Surrogate-model predictions

estimated HSE06 hybrid DFT gives vanadium at an interstitial site complexed with a substitutional calcium impurity in diamond cubic Si (Fd-3m) a binding energy (neutral pair from neutral constituents, positive = bound) of 2.16 eV.